* CsK(H6TeO6)(MoO4) (P21/c): ML-HSE06 predicted band gap 5.13 eV
* non-crystalline C–H (87 at.% C and 13 at.% H, ρ = 2.630 g/cm³): ML-r2SCAN+rVV10 (remark: a learned potential made the glass) formation energy 0.52 eV/atom
* Sr3W2O9 (C2/c), O-site Br (Br_O): ML-r2SCAN with HSE06 band edges (remark: further charges may be stable) transition level above valence band (+1/0) 3.58 eV
* BaY2Si2O7F2 (P-1), V on Y's site: ML-HSE06 (remark: further charges may be stable) transition level above valence band (+1/0) 1.90 eV